C8H9FeN5O3S [P-1, triclinic] by ML-r2SCAN+rVV10 => hole mass 14.9 m_e
CuInZrTe4 [P4122] by ML-r2SCAN+rVV10 => bulk modulus 53 GPa
SrCaHf4Zn2N8 [P-1] by ML-hybrid DFT (HSE06) => electronic permittivity 6.89
Pt(V) alloy at 500 K by ML-DFT (r2SCAN) => free energy of segregation to grain boundaries -0.01 eV